Estimates, from a fitted model

Columns: ML-estimated band gap [eV]; ML-estimated volume per atom [Å³ per atom]; ML-estimated Debye temperature θ_D [kelvin]
Cr₀.₉Y₀.₁I₃ = 1.08 34 140
Na₃Nb₉Te₄O₃₂ = 3.38 13.7 380
Zn₄Ga₄GeS₁₁.₂₈O₀.₇₂ = 3.23 21 320
BiOBr₀.₇₃I₀.₂₇ = 2.00 22 160
Cu₀.₆Au₀.₄Br = 2.47 25 130
Zn₀.₁₃Mg₀.₈₇Ga₂O₄ = 5.29 10.2 610
MgMnSbO₆ = 2.00 10.5 580
Al₁.₆₈Ga₀.₃₂O₃ = 7.90 8.9 890